Properties predicted by machine learning for materials that may not exist

formula	symmetry	method	result
YMg₃V₄O₁₂	R3̄c	ML-DD-r2SCANH with spin-orbit coupling	excess of the smallest direct bandgap over the fundamental bandgap at the DD-r2SCANH level 0.053 eV
Mn11Ir8	Pnma	ML-r²SCAN	Young's modulus of elasticity 254 GPa
NbRuPdAu	I4̄m2	ML-r²SCAN	Young's modulus of elasticity 220 GPa
MgCr₂O₂(AsO₄)₂	P1̄	ML-r2SCAN+U shifted to the HSE06 gap	absorption threshold for vertical transitions at α = 10 μm⁻¹ 1.75 eV
Y2MnSnC	P4/mmm	ML-r²SCAN	dip reflectance 42.3 %
C₁₆H₁₆V₂IrS	P1̄	ML-r2SCAN+rVV10 shifted to the HSE06 gap	optical absorption coefficient for vertical transitions at a wavelength of 589 nm 0.0 per μm
GdV₅Ru₆	Cmmm	ML-r²SCAN	mean-field ordering temperature 108 K
CaV2C2	Fddd	ML-r²SCAN	intensity reflection coefficient at 450 nm 34.4 %